Throughout this document, values are a machine-learned model's estimates of what the named functional would produce, not calculations or measurements. Some random noise has been added.

The predicted work of separation (relaxed, with the impurity staying on whichever surface gives the lower energy) for a layer of Rh(001) on a substrate of fluorite-type ThO2(111) with C at 1/4 monolayer coverage sandwiched between them (remark: not checked against measurements), using estimated r2SCAN, is 0.89 J/m2.
The defect-pair binding energy (all species neutral, positive for attraction) for Ta at an interstitial site immediately neighbouring Pd at a site normally held by Ga in β-Ga2O3, according to estimated HSE06, is 3.55 eV.
For the Cd(0001)/V-ended aluminium diboride-type VB2(0001) boundary decorated with an amount of Zr equivalent to 0.43 ML (remark: this method has passed no lab check, and failed one on pairs that react), the relaxed interfacial work of separation expected from estimated r2SCAN+rVV10 is 2.5 J/m².
Method: estimated r2SCAN+rVV10; property: relaxed interfacial work of separation; structure: an overlayer of Sc(0001) on Si2N2O(110) (sinoite structure) with 3.0 atoms of Al per square nanometre at the buried interface (remark: this method failed its lab check); value: about 2.4 J/m².
Property: pair binding energy (neutral charge states, negative if unbound); system: Ta occupying one Ga site directly beside Ti at a site normally held by In in InGaAs2 (P-4m2); estimated HSE06 value: about 0.3 eV.
With exchange and correlation described by estimated r2SCAN, the work of adhesion (energy per area to part the interface into relaxed surfaces, leaving the impurity where the energy is lower) for the Bi(0001)/MgO(001) (rock salt structure) interface with O at 0.50 monolayer coverage (remark: not checked against measurements) is 0.3 J/m².
Density functional theory with estimated r2SCAN+rVV10 puts the film-substrate work of separation (including relaxation, with the impurity remaining on the surface where it is more stable) for Zr-ended ZrB2(0001) (aluminium diboride structure) coated with Al3Sc(111), with N at 4.4 atoms per nm² at the boundary (remark: this method has passed no lab check, and failed one on pairs that react) at 3.16 J/m².
[estimated HSE06] The binding energy (separated minus paired, all defects neutral) for Y2O3 (Ia-3) with B at an interstitial site sitting right next to a single C atom replacing Y is about 4.70 eV.
